Estimates from a network trained on simulations for materials that may not exist (not simulated directly).

La2Ir2Ga (space group C2/c) | ML-DFT-r2SCAN | ε″ (interband, 1.5 eV): 25.2
orthorhombic YCo2As3 (space group Amm2, No. 38) | ML-r²SCAN+rVV10 | total DOS at the Fermi energy: 0.386 per eV per atom